Approximate values from a learned model for known or invented materials:

## Cd8Ti15TcO39N [Cm]
ML-r²SCAN results
ion-clamped dielectric constant (r²SCAN): 5.4

## Ca11FeRhN10 [Ibam, no. 72]
ML-r²SCAN results
high-frequency dielectric constant: 7.8

## Ca2Mn2TeIrO12 [P312, no. 149]
ML-HSE06 results
high-frequency dielectric constant: 4.9

## ordered SnTe0.875S0.125 [P-1, no. 2]
ML-r2SCAN and r2SCAN+rVV10 results
high-frequency dielectric constant: 25

## TbNb2In2MoClO10 [Cm, no. 8]
ML-HSE06 results
high-frequency dielectric constant: 5.2

## Ca3BO4F [I4/mcm]
ML-r²SCAN results
high-frequency dielectric constant: 3.0

## Ba8Hf3Sb4O24 [Cmmm, no. 65]
ML-r²SCAN results
ion-clamped dielectric constant (r²SCAN): 4.1

## ZnAlF5·2H2O [Imma]
ML-r²SCAN results
high-frequency dielectric constant: 2.1